These calculated values have been blurred a little, so none is exact

approximate HSE06 gives the vacancy-Ca pair (V_N–Ca_Ga) in α-GaN a (+/0) CTL above the VBM of 0.94 eV.
approximate HSE06 gives Be on Al's site next to Ti on Al's site in wurtzite AlN (space group P63mc) a (0/-) CTL above the VBM of 3.72 eV.
approximate HSE06 gives the Si-Sc pair (Si_Hf–Sc_Hf) in m-HfO2 (remark: the host may rearrange around Sc_Hf–Si_Hf(+1)) a (2+/+) CTL above the VBM of 0.58 eV.
approximate HSE06 predicts that the Zn-Be pair (Zn_Ga–Be_Ga) in β-Ga2O3 has a (-/2-) CTL above the VBM of 1.82 eV.
approximate HSE06 predicts that the N-N pair (N_O–N_O) in α-Al2O3 (space group R-3c) has a (+/0) CTL above the VBM of 2.23 eV.
approximate HSE06 gives the Ga-Be pair (Ga_As–Be_Ga) in zinc-blende GaAs (space group F-43m) (remark: at or just beyond a band edge in HSE06) a (2-/3-) CTL above the VBM of 1.42 eV.
approximate HSE06 gives the vacancy-B pair (V_Mg–B_Mg) in B1 MgO a (+/0) CTL above the VBM of 0.5 eV.
approximate HSE06 predicts that O vacancy in monoclinic ZrO2 (space group P21/c) (remark: at or just beyond a band edge in HSE06) has a (-/2-) CTL above the VBM of 5.35 eV.